Estimates for ideal, clean interfaces

| Compound | Functional | Work of separation per unit area [J/m^2] |
|---|---|---|
| TbZn(100) [Pm-3m] on Al(111) [Fm-3m] | ML-predicted r²SCAN+rVV10 | 2.46 |
| Pm-3m TbZn(100) on P63/mmc V2AlC(0001) | ML-predicted r²SCAN+rVV10 | 3.9 |
| P42/m PdS(001) on P4/nmm CaHI(001) | ML-predicted r²SCAN+rVV10 | 0.33 |
| HfO$_2$(10-1) [P2$_1$/c] on CdUO$_4$(010) [Cmmm] | ML-predicted r²SCAN+rVV10 | 1.2 |
| Bi$_2$Al$_4$O$_9$(100) [Pbam] on NaCl(110) [Fm-3m] | ML-predicted r²SCAN+rVV10 | 0.53 |
| ThNi$_2$(10-10) [P6/mmm] on ZrSi(010) [Cmcm] | ML-predicted r²SCAN+rVV10 | 4.11 |
| KErTe$_2$(10-14) [R-3m] on SnO$_2$(110) [P4$_2$/mnm] | ML-predicted r²SCAN+rVV10 | 0.91 |
| HfB$_2$(11-20) [P6/mmm] on Pd$_3$Te$_2$(110) [Cmcm] | ML-predicted r²SCAN+rVV10 | 2.93 |